# Output of a DFT surrogate for materials that may not exist (not calculations)

Y0.5La0.5ScO3/BaTi0.75Sn0.25O3 interface, coherently strained to (001)-oriented AgTaO3 / an ML model of a dielectric-dependent hybrid + spin-orbit coupling (remark: this method failed a lab check) / electron barrier from the first layer into the second -2.87 eV
Cu4Sc3Si4 [#71] / ML-DFT (r2SCAN) / estimated band gap 0.00 eV
non-crystalline SiTaOxNy (Si:Ta = 94:6, O:N = 50:50) / ML-r2SCAN+rVV10 (remark: a learned potential made the glass) / Young's modulus 159 GPa
CuBe2F6 [P42/mnm] / ML-r2SCAN+U / formation energy -2.97 eV per atom
monolayer WSSe (S side down) on AuAl2(111) / ML-r2SCAN+rVV10 / unrelaxed work of separation 0.59 J/m²
ZrGa2 on AlGaSb2(001) / ML-r2SCAN with HSE06 band edges (remark: this method failed a lab check) / electron barrier 0.47 eV
NiSrSi2O6 [#15], (001) surface, from the bulk band edges / ML-hybrid DFT (HSE06) / ionization potential 7.08 eV
P-6m2 TaN(10-10) on R-3m RbTmO2(0001) / ML-r2SCAN+rVV10 with HSE06 band edges (remark: this method failed a lab check; 4f levels left out) / electron barrier 4.45 eV
ZnPdIrHf [#216] / ML-DFT (r2SCAN) / plasma frequency 5.64 eV
Nb4PbSr23O32 [#8] / ML-hybrid DFT (HSE06) / estimated band gap 1.19 eV
Rh(001)/fluorite-type PbF2(111) / ML-r2SCAN+rVV10 with HSE06 band edges / electron barrier 2.75 eV
In0.125Al0.25Ga0.625As/Ge interface, coherently strained to (001)-oriented GaSb / ML-HSE06 + spin-orbit coupling (remark: this method failed a lab check) / electron barrier from the first layer into the second -0.26 eV
P63mc CdSe(0001)A on Fm-3m MgO(100), fit 2 / ML-r2SCAN+rVV10 (remark: this method failed a lab check) / work of separation 0.50 J/m²
RhSn2 deposited on AlGaN2(000-1) / ML-r2SCAN with HSE06 band edges (remark: this method failed a lab check) / electron barrier 2.63 eV
Ag21In7BF45 [#82] / ML-r2SCAN and HSE06 / static dielectric constant 10.2
IrMgSr3S2F8 [#149] / ML-DFT (r2SCAN) / shear modulus 31.6 GPa